According to ML-DFT (r2SCAN), tetragonal Cu5Au6 (I4/mmm, no. 139) has a predicted energy gap of 0.00 eV. At the ML-DFT (r2SCAN) level, a-Ga0.66Si0.18Zr0.08Sn0.08O1.67 (remark: a learned potential made the glass) shows a static dielectric constant ε0 of 10.7.